# Values estimated by a neural network

With ML-r²SCAN+rVV10, we obtain for a film of Cmc21 Si2N2O(100) on P4/nmm CaHCl(001) (remark: this method failed a lab check) a work of separation of 1.0 J/m².

Calculations on LaMnF7 (space group P21/c, monoclinic) with ML-r²SCAN+U yield an electron effective mass of 18 electron masses.

With ML-DFT-r2SCAN, we obtain for Rb2HfS4 (space group Pbca, orthorhombic) a formation energy of -1.5 eV per atom.

Calculations on Ga_Y in Y2O2Se (space group R3m, rhombohedral) with ML-r²SCAN with HSE06 band edges (remark: further charges may be stable) yield a transition level above valence band (0/-1) of 2.4 eV.